a-Ge0.12Si0.12Te0.58Se0.18 was studied in ML-r2SCAN+rVV10 (remark: a learned potential made the glass), where its energy of formation equals -0.05 eV per atom.
Within ML-r2SCAN+rVV10, a-Mg0.66Hf0.34O1.34 (remark: a learned potential made the glass) is found to have an energy of formation of -3.25 eV per atom.
amorphous Ta91Bi9 oxide was studied in ML-r2SCAN+rVV10 (remark: a learned potential made the glass), where its energy of formation equals -2.93 eV per atom.
amorphous Ti38Zr30Nb24Co8 oxide was studied in ML-r2SCAN+rVV10 (remark: a learned potential made the glass), where its energy of formation equals -3.21 eV per atom.
Within ML-r2SCAN+rVV10, a-C-H-B (35 at.% H and 11 at.% B, balance C, mass density 2.242 g cm⁻³) (remark: a learned potential made the glass) is found to have an energy of formation of 0.28 eV per atom.
a-Hf0.64Si0.23Al0.13O1.935 was studied in ML-r2SCAN+rVV10 (remark: a learned potential made the glass), where its energy of formation equals -3.47 eV per atom.
Within ML-r2SCAN, a-Ni0.5Ti0.06Ge0.44 (remark: a learned potential made the glass) is found to have an energy of formation of -0.16 eV per atom.
a-P0.68Al0.19Si0.13O2.245 was studied in ML-r2SCAN+rVV10 (remark: a learned potential made the glass), where its energy of formation equals -2.55 eV per atom.
a-Sn0.63Zn0.16Si0.12Hf0.09O1.84 was studied in ML-r2SCAN+rVV10 (remark: a learned potential made the glass), where its energy of formation equals -2.05 eV per atom.
a-W0.37Ta0.17B0.46 was studied in ML-r2SCAN (remark: a learned potential made the glass), where its energy of formation equals -0.10 eV per atom.
a-Al0.41Ta0.35Hf0.24O1.97 was studied in ML-r2SCAN+rVV10 (remark: a learned potential made the glass), where its energy of formation equals -3.26 eV per atom.
amorphous Ti54Si33Al13 oxide was studied in ML-r2SCAN+rVV10 (remark: a learned potential made the glass), where its energy of formation equals -3.15 eV per atom.
Within ML-r2SCAN+rVV10, a-Si0.68Mg0.21B0.11O1.735 (remark: a learned potential made the glass) is found to have an energy of formation of -2.91 eV per atom.
Within ML-r2SCAN+rVV10, a-Hf0.5Al0.35Ti0.15O1.825 (remark: a learned potential made the glass) is found to have an energy of formation of -3.51 eV per atom.
Within ML-r2SCAN+rVV10, a-Al0.36Hf0.3La0.2Ta0.14O1.79 (remark: a learned potential made the glass) is found to have an energy of formation of -3.48 eV per atom.
Within ML-r2SCAN+rVV10, amorphous Sb53As6Se41 (remark: a learned potential made the glass) is found to have an energy of formation of -0.07 eV per atom.